Surrogate-model predictions

Calculations on B on Si's site next to P on N's site in beta-Si3N4 (P63/m) with ML-predicted HSE06 hybrid DFT yield a binding energy Eb for (B_{Si}-P_{N})^{-} formed from B_{Si}^{-} + P_{N}^{0} (positive = bound) of 0.75 eV.
Calculations on vanadium in an interstitial position paired with Bi at a substitutional site in Si with ML-HSE06 hybrid DFT yield a binding energy Eb for (Bi_{Si}-vanadium_{i})^{0} formed from Bi_{Si}^{0} + vanadium_{i}^{0} (positive = bound) of 0.55 eV.
Calculations on a nearest-neighbor V_{C}–Cl_{C} pair in beta-SiC with ML-predicted HSE06 hybrid DFT yield a binding energy Eb for (Cl_{C}-V_{C})^{0} formed from Cl_{C}^{+} + V_{C}^{0} + e⁻ (positive = bound) of 1.94 eV.
With ML-HSE06 hybrid DFT, we obtain for W on Ga's site next to interstitial Li in wurtzite GaN (P63mc) a binding energy Eb for Fermi level in the middle of the gap (positive = bound) of -0.59 eV.
Calculations on a nearest-neighbor Sr_{Ga}–Ge_{Ga} pair in β-Ga2O3 with ML-predicted HSE06 hybrid DFT yield a binding energy Eb for (Ge_{Ga}-Sr_{Ga})^{0} formed from Ge_{Ga}^{+} + Sr_{Ga}^{-} (positive = bound) of 0.48 eV.
Calculations on a nearest-neighbor Ta_{Al}–Ag_{Al} pair in AlN with ML-predicted HSE06 hybrid DFT yield a binding energy Eb for Fermi level at the valence band maximum (positive = bound) of -0.06 eV.
Calculations on Mg on Zn's site next to Si on O's site in wurtzite ZnO (P63mc) with estimated HSE06 hybrid DFT yield a binding energy Eb for (Mg_{Zn}-Si_{O})^{0} formed from Mg_{Zn}^{0} + Si_{O}^{0} (positive = bound) of -0.36 eV.
Calculations on a nearest-neighbor N_{i}–Ba_{Hf} pair in monoclinic HfO2 with ML-estimated HSE06 hybrid DFT yield a binding energy Eb for (Ba_{Hf}-N_{i})^{3-} formed from Ba_{Hf}^{2-} + N_{i}^{-} (positive = bound) of 0.1 eV.
With surrogate HSE06 hybrid DFT, we obtain for a nearest-neighbor Mn_{i}–Ga_{Hf} pair in monoclinic HfZrO4 (#7) (long-range-ordered alloy) a binding energy Eb for (Ga_{Hf}-Mn_{i})^{-} formed from Ga_{Hf}^{-} + Mn_{i}^{0} (positive = bound) of 0.59 eV.
Calculations on a nearest-neighbor Y_{La}–W_{La} pair in hexagonal La2O3 with ML-HSE06 hybrid DFT yield a binding energy Eb for neutral pair from neutral constituents (positive = bound) of 0.13 eV.
With ML-HSE06 hybrid DFT, we obtain for a nearest-neighbor N_{Te}–Ga_{Te} pair in ZnTe a binding energy Eb for (Ga_{Te}-N_{Te})^{2-} formed from Ga_{Te}^{-} + N_{Te}^{-} (positive = bound) of -0.02 eV.
Calculations on Ga on Mg's site next to La on Mg's site in MgO (Fm-3m) with ML-HSE06 hybrid DFT yield a binding energy Eb for (Ga_{Mg}-La_{Mg})^{2+} formed from Ga_{Mg}^{+} + La_{Mg}^{+} (positive = bound) of -0.31 eV.
Calculations on a nearest-neighbor N_{i}–Be_{Al} pair in α-Al2O3 (#167) with ML-HSE06 hybrid DFT yield a binding energy Eb for (Be_{Al}-N_{i})^{3+} formed from Be_{Al}^{+} + N_{i}^{2+} (positive = bound) of 1.52 eV.
Calculations on a nearest-neighbor F_{i}–V_{Se} pair in ZnSe with ML-HSE06 hybrid DFT yield a binding energy Eb for (V_{Se}-F_{i})^{-} formed from V_{Se}^{0} + F_{i}^{-} (positive = bound) of 0.82 eV.
With ML-HSE06 hybrid DFT, we obtain for a nearest-neighbor C_{i}–C_{i} pair in alpha-quartz SiO2 a binding energy Eb for (C_{i}-C_{i})^{2+} formed from C_{i}^{+} + C_{i}^{+} (positive = bound) of 1.37 eV.
Calculations on a nearest-neighbor F_{Ge}–Bi_{Ge} pair in Ge with ML-HSE06 hybrid DFT yield a binding energy Eb for (Bi_{Ge}-F_{Ge})^{+} formed from Bi_{Ge}^{+} + F_{Ge}^{0} (positive = bound) of 1.2 eV.
Calculations on a nearest-neighbor Li_{i}–Br_{O} pair in cubic In2O3 with ML-estimated HSE06 hybrid DFT yield a binding energy Eb for (Br_{O}-Li_{i})^{2+} formed from Br_{O}^{+} + Li_{i}^{+} (positive = bound) of -0.23 eV.
With surrogate HSE06 hybrid DFT, we obtain for a nearest-neighbor In_{Ge}–Ag_{Ge} pair in quartz-type GeO2 a binding energy Eb for (Ag_{Ge}-In_{Ge})^{4-} formed from Ag_{Ge}^{3-} + In_{Ge}^{-} (positive = bound) of -1.82 eV.
Calculations on a nearest-neighbor Mn_{Ga}–As_{Ga} pair in GaAs with surrogate HSE06 hybrid DFT yield a binding energy Eb for neutral pair from neutral constituents (positive = bound) of 1 eV.
Calculations on B on Si's site next to S on O's site in Si2N2O (Cmc21) with estimated HSE06 hybrid DFT yield a binding energy Eb for Fermi level in the middle of the gap (positive = bound) of 0.71 eV.
Calculations on Zn on Ca's site next to interstitial Na in CaF2 (Fm-3m) with surrogate HSE06 hybrid DFT yield a binding energy Eb for (Zn_{Ca}-Na_{i})^{-} formed from Zn_{Ca}^{2-} + Na_{i}^{+} (positive = bound) of 1.83 eV.
With surrogate HSE06 hybrid DFT, we obtain for a nearest-neighbor Li_{i}–Ti_{C} pair in diamond (C) a binding energy Eb for (Ti_{C}-Li_{i})^{+} formed from Ti_{C}^{0} + Li_{i}^{+} (positive = bound) of 1.03 eV.
Calculations on a nearest-neighbor Sr_{B}–Si_{B} pair in h-BN with surrogate HSE06 hybrid DFT yield a binding energy Eb for (Si_{B}-Sr_{B})^{2+} formed from Si_{B}^{+} + Sr_{B}^{+} (positive = bound) of 0.2 eV.
Calculations on a nearest-neighbor S_{Si}–Ag_{Si} pair in zinc-blende SiGe (long-range-ordered alloy) with surrogate HSE06 hybrid DFT yield a binding energy Eb for (Ag_{Si}-S_{Si})^{-} formed from Ag_{Si}^{-} + S_{Si}^{0} (positive = bound) of 0.98 eV.
With surrogate HSE06 hybrid DFT, we obtain for a nearest-neighbor Zn_{Cu}–Y_{Cu} pair in cubic Cu2O (#224) a binding energy Eb for neutral pair from neutral constituents (positive = bound) of 0.1 eV.